Estimates, from a fitted model

# ML-estimated direct gap [electronvolts]; ML-estimated nanoindentation hardness [GPa]
Tl1.9K0.1In2TeS3 = 1.99 0.97
CaYAgSe3 = 2.46 1.79
Ba3SmGaS6 = 3.10 2.97
MnP3.98As0.02 = 0.89 9.9
Ba0.5Sr0.5TiSe3 = 0.70 2.17
Te0.98P0.02 = 0.57 0.66
Li2Ga2Bi2I4O17 = 3.95 3.67
BeV2O6 = 3.08 5.6